Crystal  Symmetry  Case  Method  Remark  Result
VCoSi/β-Ga$_{2}$O$_{3}$(100) metal-semiconductor junction  -  -  ML-r2SCAN with HSE06 band edges  this method failed a lab check  barrier height Φ$_{Bn}$ 0.29 eV
TiAl(101)/CdF$_{2}$(111)  -  -  ML-r2SCAN+rVV10 with HSE06 band edges  -  barrier height Φ$_{Bn}$ 0.10 eV
SmMn$_{3}$Zn$_{2}$C$_{2}$  P3m1, No. 156  -  ML-r²SCAN  -  elastic shear modulus 70 GPa
melt-quenched amorphous Se$_{43}$Ta$_{34}$S$_{13}$Ge$_{10}$  -  -  ML-r2SCAN+D3  a learned potential made the glass  predicted gap without tail states 2.03 eV
CsAgThSe$_{3}$  Cmcm, No. 63  (1 3 1) surface plane  ML-r2SCAN+rVV10  -  surface energy γ 0.54 J m⁻²
ordered Mg$_{0.125}$Zn$_{0.875}$Se  F$\bar{4}$3m, No. 216  -  ML-r²SCAN  -  K$_{0}$ 62 GPa
Ta  Im-3m  dilute Mg solute  ML-r²SCAN  -  dissolution energy from the elemental solute 1.17 eV
Na3BI6  C2/m  (101) surface  ML-r²SCAN  -  ionization potential 6.18 eV
BIn$_{2}$Sb$_{3}$  Cc, No. 9  -  ML-r2SCANh  without LO-TO splitting  highest Γ-point phonon frequency 617 cm^-1
BiO$_{2}$  Pmc2$_{1}$, No. 26  (3 1 0) surface plane  ML-r2SCAN+rVV10  -  ionization potential 6.27 eV
Ca(111)/V-terminated V$_{2}$AlC(0001)  -  -  ML-r2SCAN+rVV10  this method failed a lab check  W$_{sep}$ 2.27 J m⁻²
fcc Ga  -  isolated Ta solute atom  ML-r²SCAN  -  dissolution energy from the elemental solute 0.09 eV